# Estimates from a network trained on simulations for materials that may not exist

Compound	Symmetry	System	Theory	Remark	Result
Sc5Si3/ZnO(0001)	-	-	ML-r2SCAN meta-GGA	-	interface energy -4.62 J/m²
NbNi3O10	P-4m2, #115	-	ML-TASK	-	predicted band-gap energy 0.00 eV
Dy3AlO	Pm-3m, #221	-	ML-r2SCAN meta-GGA	without LO-TO splitting	ω_max(Γ) 406 cm-1
amorphous SiO2/HfO2 with an oxide layer of 50% Cs and 50% Tm	-	-	ML-r2SCAN meta-GGA	a learned potential made the glass; this method failed a lab check; the HfO2 is largely crystalline	threshold voltage shift -1.106 V
LiSnB6	Cmce, #64	interstitial Sn, optimal growth conditions for forming the defect	ML-r²SCAN with HSE06 band edges	further charges may be stable	formation energy with the Fermi level at midgap 4.81 eV
TaNb3In4Ge4O24	P41212, #92	-	ML-HSE06 hybrid DFT	-	high-frequency dielectric constant ε∞ 4.32
interface between Pt(111) and rutile-type TiO2(101)	-	-	ML-r²SCAN+rVV10	this method failed a lab check	interfacial work of separation 1.13 J/m²
Y4Cr5Ag2Sn9	Immm, #71	-	ML-r2SCAN meta-GGA	-	bulk modulus K 76 GPa
VN/c-BN(110)	-	-	ML-r2SCAN meta-GGA	-	interface energy 3.15 J/m²
Mo2C/CdS(000-1)	-	-	ML-r²SCAN with HSE06 band edges	this method failed a lab check	Ec − EF at the interface 0.42 eV
CaNi2	Fd-3m	-	ML-r²SCAN, quasi-harmonic to first order	-	r²SCAN orientation-averaged coefficient of linear thermal expansion at 300 K 14.7 ×10⁻⁶ K⁻¹
non-crystalline Si0.44Al0.33La0.23O1.251N0.313	-	-	ML-r2SCAN meta-GGA	a learned potential made the glass	formation energy E_f -2.78 eV per atom
Ti4CP3	P-3m1, #164	-	ML-r2SCAN meta-GGA	-	formation energy from the elements -1.17 eV per atom
Pd2B/InAlP2(001)	-	-	ML-r2SCAN meta-GGA	-	interface energy 0.51 J/m²
cryolite-type sodium hexafluoroferrate(III)	-	(010) slab	ML-r2SCAN meta-GGA	-	ionization potential 6.87 eV
Cu2MgSiTeSe3	Cm, #8	-	ML-HSE06 hybrid DFT	-	high-frequency dielectric constant ε∞ 6.88
Y2MgTi34N41	P-3m1, #164	neutral missing N atom, N-rich limit	ML-r2SCAN meta-GGA	-	energy of formation 1.63 eV
WGe2/SiGe(001)	-	-	ML-r²SCAN with HSE06 band edges	this method failed a lab check	Ec − EF at the interface 0.72 eV
amorphous Si29La27Mg22Al22 oxide	-	-	ML-r2SCAN meta-GGA	a learned potential made the glass	predicted band gap including tail states 4.30 eV
RbFeSnF6	R-3m, #166	-	ML-r²SCAN+U	-	mh* 2.93 m_0
HfTcO4	I-4m2	-	ML-r2SCAN meta-GGA	-	ε(0) 18.2
Al(100) on top of NdCd(110)	-	-	ML-r²SCAN+rVV10	this method failed a lab check	interfacial work of separation 2.07 J/m²
Si13GeAs4Se	I-4, #82	temperature: 300	ML-r²SCAN+D4	-	lattice contribution to the thermal conductivity at 300 K (directional average, single isotope per element, r2SCAN + BTE) 22.3 W/mK
interface between Pt(111) and Na2O(111)	-	-	ML-r²SCAN+rVV10 with HSE06 band edges	-	Ec − EF at the interface 2.66 eV
Li3Lu3Ni3Sb3P	P2, #3	-	ML-r2SCAN meta-GGA	-	electronic part of the relative permittivity at the r²SCAN level 17.5
RuMo/a-SiO2 stack	-	-	ML-r2SCAN meta-GGA	a learned potential made the glass	W_sep (unrelaxed) 1.39 J/m²
non-crystalline (La2O3)0.515(SnO2)0.485	-	-	ML-r2SCAN meta-GGA	a learned potential made the glass	formation energy E_f -2.92 eV per atom
SrSnF4	I4/mcm, #140	single Sn ↔ Sr site swap, charge: 0	ML-r2SCAN meta-GGA	-	site-exchange energy for two neighboring atoms 0.98 eV
(100)-oriented RbZnGaAs2 surface	Pnma, #62	-	ML-r²SCAN+rVV10	-	surface energy γ 0.54 J/m²
Pd2B on Si(110), with segregated Ga	-	-	ML-r2SCAN meta-GGA	-	interface energy 0.11 J/m²
gallium(III) bromide (GaBr3)	R-3, #148	(12-32) slab, from the bulk band edges	ML-r²SCAN+U+rVV10	-	ionization potential 7.61 eV
(10-11)-oriented Ca2Ni3Sn surface	R-3m, #166	-	ML-DFT (PBEsol)	-	workfunction 2.71 eV